Estimated by a model fitted to DFT

With ML-estimated r²SCAN+rVV10, we obtain for a film of Hf$_{3}$Te$_{2}$(001) (I4/mmm) on Ca$_{2}$Si(001) (Pnma) (remark: this method failed a lab check: work of separation) a work of separation of 0.71 J/m².
Calculations on Ag(001) in contact with LiYF$_{4}$(112) with ML-estimated r²SCAN+rVV10 (remark: this method failed a lab check: a work of adhesion's change between two substrates) yield a work of separation of 0.38 J/m².
Calculations on R-3m Bi4Se3(0001) on Pm-3m HoHg(111) with ML-estimated r²SCAN+rVV10 yield a work of separation of 2.52 J/m².
With ML-estimated r²SCAN+rVV10, we obtain for a film of TaSb$_{2}$(20$\bar{1}$) (C2/m) on Nb$_{3}$Te$_{4}$(10$\bar{1}$0) (P6$_{3}$/m) a work of separation of 1.35 J/m².
Calculations on a film of Mg(0001) (P6$_{3}$/mmc) on Pd$_{4}$Se(110) (P$\bar{4}$2$_{1}$c) with ML-estimated r²SCAN+rVV10 yield a work of separation of 3.38 J/m².
With ML-estimated r²SCAN+rVV10, we obtain for a film of Ru$_{2}$Si(010) (Pnma) on Cr$_{3}$C$_{2}$(001) (Pnma) a work of separation of 5 J/m².
With ML-estimated r²SCAN+rVV10, we obtain for a film of ScVO$_{4}$(110) (I4$_{1}$/amd) on LiNbO$_{3}$(11$\bar{2}$0) (R3c) a work of separation of 1.27 J/m².
Calculations on a film of NbC(100) (Fm$\bar{3}$m) on GeAsSe(001) (Pnna) with ML-estimated r²SCAN+rVV10 (remark: this method failed a lab check: work of separation) yield a work of separation of 0.57 J/m².
With ML-estimated r²SCAN+rVV10, we obtain for Sr(111) in contact with rutile-structured SiO$_{2}$(110) (remark: this method failed a lab check: a work of adhesion's change between two substrates) a work of separation of 1.22 J/m².
Calculations on a film of ZrO$_{2}$(100) (Pca2$_{1}$) on CaSb$_{2}$O$_{6}$(10$\bar{1}$2) (P$\bar{3}$1m) with ML-estimated r²SCAN+rVV10 yield a work of separation of 2.11 J/m².
Calculations on a film of YI$_{3}$(0001) (R$\bar{3}$) on GaP(100) (F$\bar{4}$3m) with ML-estimated r²SCAN+rVV10 yield a work of separation of 0.27 J/m².
Calculations on a film of V$_{3}$Ge(100) (Pm$\bar{3}$n) on SnO$_{2}$(110) (P4$_{2}$/mnm) with ML-estimated r²SCAN+rVV10 (remark: this method failed a lab check: work of separation) yield a work of separation of 2.89 J/m².
Calculations on a film of Ta$_{2}$C(0001) (P$\bar{3}$m1) on ScAl$_{3}$(100) (Pm$\bar{3}$m) with ML-estimated r²SCAN+rVV10 yield a work of separation of 4.17 J/m².
Calculations on In(101) in contact with C-terminated Ti$_{3}$AlC(111) with ML-estimated r²SCAN+rVV10 (remark: this method has passed no lab check, and failed one on pairs that react) yield a work of separation of 2.11 J/m².
With ML-estimated r²SCAN+rVV10, we obtain for TiN(001) in contact with Si-terminated W$_{5}$Si$_{3}$(110) (remark: this method has passed no lab check, and failed one on pairs that react) a work of separation of 1.4 J/m².
With ML-estimated r²SCAN+rVV10, we obtain for a film of MoO$_{3}$(100) (Pnma) on KMgH$_{3}$(110) (Pm$\bar{3}$m) a work of separation of 0.57 J/m².